Compound & Symmetry & System & Method & Remark & Result \\
\hline
bilayer of MnGe$_2$Te$_4$ & - & - & ML-r2SCAN+rVV10 & this method failed a lab check & work of separation 0.34 J/m^2 \\
Al$_2$Sr$_3$Ge$_3$O$_{12}$ & C2/m, #12 & - & ML-HSE06 & - & ε$_{inf}$ 3.1 \\
bilayer of TaSe$_2$ & - & - & ML-r2SCAN+rVV10 & this method failed a lab check & work of separation 0.36 J/m^2 \\
NiUZrCaTe$_2$N(10$\bar{1}$) surface & Pm, #6 & - & ML-r²SCAN & - & adsorption energy E$_{ads}$ of F at the r2SCAN level -2.4 eV \\
Pt-Zn compound PtZn$_3$ & P$\bar{6}$m2, #187 & - & ML-r²SCAN & - & bulk modulus 142 GPa \\
Pd5Zn2 & I4/mmm & (103) surface & ML-r²SCAN & - & work function Φ 4.7 eV \\
Sc-Zr-Ni compound ScZr$_3$Ni$_8$ & R3m, #160 & - & ML-r²SCAN & - & shear modulus of elasticity 77 GPa \\
Y(0001) on LiTaO3(11−20) (lithium niobate structure) & - & - & ML-r2SCAN+rVV10 with HSE06 band edges & - & n-type SBH 0.7 eV \\
K$_3$Zn$_{13}$Co$_5$S$_{22}$ (potassium zinc cobalt sulfide) & C2/m, #12 & - & ML-r²SCAN & - & m$_e$* 7 mₑ \\
Ca$_3$IrO$_6$ (calcium iridium oxide) & P2$_1$/c, #14 & - & ML-r2SCAN+rVV10 & - & bulk modulus 136 GPa \\
CrS$_2$H & Pnma, #62 & - & ML-r2SCAN+rVV10 & - & bulk modulus 55 GPa \\
amorphous Ga$_{0.57}$Mg$_{0.26}$La$_{0.17}$O$_{1.37}$ & - & - & an ML model of a learned potential & - & ρ$_{mass}$ 4.5 g/cm³ \\
Al$_2$HfO$_5$ (aluminum hafnium oxide) & P2/m, #10 & - & ML-r2SCAN+rVV10 & - & predicted band gap E$_g$ 4.4 eV \\
amorphous Zr0.9Fe0.1O1.95 on 4H-SiC & - & - & ML-r2SCAN with hybrid band edges & a learned potential made the glass; this method failed a lab check & conduction band offset of Zr$_{0.9}$Fe$_{0.1}$O$_{1.95}$ with respect to 4H-SiC 0.2 eV \\
RbYO$_2$ (rubidium yttrium oxide) & P6$_3$/mmc, #194 & - & ML-r2SCAN0 & - & static relative permittivity 12 \\
Ru-Ag compound RuAg & Immm, #71 & Ag$_{i}$ migration, path: the easiest & ML-r2SCAN on a learned potential's paths & - & E$_m$ 0.1 eV \\